Compound  Space group  Functional  Remark  Ionization energy [eV]
Ag2 O1 Sm2 Te3 (11-20) surface  #156  ML-r2SCAN+rVV10  4f levels left out  4.84